Approximate values from a learned model (not first-principles results):

Sr3Ni27Ge6B2Pd2 (Amm2) by ML-DFT (r2SCAN) → reflectance (633 nm) 61.4 %
SrPd5P2 (Immm) by ML-DFT (r2SCAN) → reflectance (633 nm) 47.1 %
BiCu3 (Pmmn) by ML-DFT (r2SCAN) → reflectance (633 nm) 64.0 %
ZrZn3 (Pmmn) by ML-DFT (r2SCAN) → reflectance (633 nm) 52.9 %